Predictions of a model fitted to DFT for materials that may not exist (not simulated directly):

Q: What does ML-DFT-r2SCAN give for a neutral vacant Si site (VSi) in wadeite-type TiRb2Si3O9 (Si-rich conditions)?
A: The total moment difference (final − initial) is 0.00 Bohr magnetons.